Estimates for ideal, clean interfaces

We ran estimated r²SCAN+rVV10 on Fm-3m ZrN(100) on Fm-3m HfC(100) and found that its work of separation is 4.16 J/m².
We ran estimated r²SCAN+rVV10 on a hexagonal NiAs(10-11)/cubic HfMo2(100) stack and found that its work of separation is 4.02 J/m².
When a cubic Ni3Si(111)/orthorhombic TaNi3(001) stack is calculated with estimated r²SCAN+rVV10, the work of separation is 4.89 J/m².
We ran estimated r²SCAN+rVV10 on P63/mmc Ru(10-11) on Pnma Fe3C(010) and found that its work of separation is 5.21 J/m².
When Fm-3m Co2MnGe(110) on Fm-3m CaSe(100) is calculated with estimated r²SCAN+rVV10 (remark: this method failed a lab check: work of separation), the work of separation is 1.04 J/m².
We ran estimated r²SCAN+rVV10 on I4/mmm Ca4Sb2O(001) on F-43m InSb(110) and found that its work of separation is 0.43 J/m².
We ran estimated r²SCAN+rVV10 on a tetragonal NbRu(110)/cubic TiCoSb(110) stack (remark: this method failed a lab check: work of separation) and found that its work of separation is 3.92 J/m².
When an orthorhombic ScSi(111)/tetragonal Mo3B2(110) stack is calculated with estimated r²SCAN+rVV10, the work of separation is 4.11 J/m².